# Learned estimates of DFT results for possibly hypothetical materials

ML-r2SCAN with HSE06's shift predicts that amorphous germanium-arsenic-tellurium (25 at.% Ge, 26 at.% As and 49 at.% Te) (remark: a learned potential made the glass; this method failed a lab check) has a predicted Tauc band gap of 0.62 eV.

ML-r2SCAN with HSE06's shift predicts that amorphous La31.2Zr7.3O61.5 (remark: a learned potential made the glass; this method failed a lab check) has a predicted Tauc band gap of 5.02 eV.

ML-r2SCAN with HSE06's shift predicts that amorphous germanium-silicon-selenium (25 at.% Ge, 16 at.% Si and 59 at.% Se) (remark: a learned potential made the glass; this method failed a lab check) has a predicted Tauc band gap of 1.58 eV.

ML-r2SCAN with HSE06's shift predicts that amorphous aluminum-germanium-antimony-selenium (32 at.% Al, 10 at.% Ge, 11 at.% Sb and 47 at.% Se) (remark: a learned potential made the glass; this method failed a lab check) has a predicted Tauc band gap of 1.60 eV.

ML-r2SCAN with HSE06's shift predicts that amorphous Hf48Si26Mo26 oxide (remark: a learned potential made the glass; this method failed a lab check) has a predicted Tauc band gap of 4.13 eV.

ML-r2SCAN with HSE06's shift gives amorphous Mo66Al34 oxide (remark: a learned potential made the glass; this method failed a lab check) a predicted Tauc band gap of 4.12 eV.

ML-r2SCAN with HSE06's shift predicts that amorphous Ti60Al40 oxynitride with 34% N (remark: a learned potential made the glass; this method failed a lab check) has a predicted Tauc band gap of 3.32 eV.

ML-r2SCAN with HSE06's shift gives amorphous Ta12.6Zr9Lu7.3Bi4.3O66.8 (remark: a learned potential made the glass; this method failed a lab check) a predicted Tauc band gap of 4.49 eV.

ML-r2SCAN with HSE06's shift predicts that amorphous Zr27.1Ca3.9La3.2Ti1.1O64.9 (remark: a learned potential made the glass; this method failed a lab check) has a predicted Tauc band gap of 4.97 eV.

ML-r2SCAN with HSE06's shift predicts that amorphous Hf42Ta25Al18Nb15 oxide (remark: a learned potential made the glass; this method failed a lab check) has a predicted Tauc band gap of 4.51 eV.

ML-r2SCAN with HSE06's shift predicts that amorphous Si29.6B4Ti2.5O51.1N12.8 (remark: a learned potential made the glass; this method failed a lab check) has a predicted Tauc band gap of 4.17 eV.

ML-r2SCAN with HSE06's shift predicts that amorphous gallium-silver-selenium (18 at.% Ga, 16 at.% Ag and 66 at.% Se) (remark: a learned potential made the glass; this method failed a lab check) has a predicted Tauc band gap of 0.95 eV.

ML-r2SCAN with HSE06's shift predicts that amorphous indium-antimony-tellurium-selenium (42 at.% In, 13 at.% Sb, 20 at.% Te and 25 at.% Se) (remark: a learned potential made the glass; this method failed a lab check) has a predicted Tauc band gap of 0.51 eV.

ML-r2SCAN with HSE06's shift predicts that amorphous 44TeO₂·25HfO₂·17PbO·14SiO₂ (remark: a learned potential made the glass; this method failed a lab check) has a predicted Tauc band gap of 3.81 eV.

ML-r2SCAN with HSE06's shift gives amorphous Si20.6Nb14.9O36.8N27.7 (remark: a learned potential made the glass; this method failed a lab check) a predicted Tauc band gap of 3.30 eV.

ML-r2SCAN with HSE06's shift predicts that amorphous La33.8Zr3.5Lu2O60.7 (remark: a learned potential made the glass; this method failed a lab check) has a predicted Tauc band gap of 4.93 eV.